Estimates from a network trained on simulations

* lithium orthothioborate (No. 62), Br on the S site (BrS): ML-HSE06 hybrid DFT (remark: further charges may be stable) transition level below conduction band (0/-1) 0.91 eV
* calcium gallate (No. 33), C on the O site (CO): ML-HSE06 hybrid DFT (remark: further charges may be stable) transition level below conduction band (0/-1) 1.34 eV
* ScVO4 (Cmcm), Mg on Sc's site: ML-HSE06 hybrid DFT (remark: further charges may be stable) transition level below conduction band (0/-1) 3.80 eV
* BaSi2O5 (C2/c), N on O's site: ML-HSE06 hybrid DFT (remark: further charges may be stable) transition level below conduction band (0/-1) 3.95 eV